# ML estimates for real and hypothetical materials

ML-r2SCAN shifted to the HSE06 gap run on Mg3GeO (Pnma) finished: ideal solar cell efficiency η (thickness L = 0.5 μm, direct absorption) = 12.2 %
ML-r2SCAN shifted to the HSE06 gap run on FeAsF5 (P-1) finished: ideal solar cell efficiency η (thickness L = 0.5 μm, direct absorption) = 0.0 %
ML-r2SCAN+rVV10 shifted to the HSE06 gap run on C2H7CeO8Te (P-1) finished: ideal solar cell efficiency η (thickness L = 0.5 μm, direct absorption) = 0.1 %
ML-r2SCAN+rVV10 shifted to the HSE06 gap run on C6H16AuBF4Ba4 (C2/c) finished: ideal solar cell efficiency η (thickness L = 0.5 μm, direct absorption) = 0.2 %
ML-r2SCAN+rVV10 shifted to the HSE06 gap run on C15H17N3O3Se (P-1) finished: ideal solar cell efficiency η (thickness L = 0.5 μm, direct absorption) = 1.6 %
ML-r2SCAN shifted to the HSE06 gap+SOC run on K2UZrO6 (Fm-3m) finished: ideal solar cell efficiency η (thickness L = 0.5 μm, direct absorption) = 0.4 %
ML-r2SCAN shifted to the HSE06 gap run on Ac3RhO6 (R-3) finished: ideal solar cell efficiency η (thickness L = 0.5 μm, direct absorption) = 1.5 %
ML-r2SCAN+rVV10 shifted to the HSE06 gap run on ordered GaRhSe1.2S1.8 (Fmm2) finished: ideal solar cell efficiency η (thickness L = 0.5 μm, direct absorption) = 22.9 %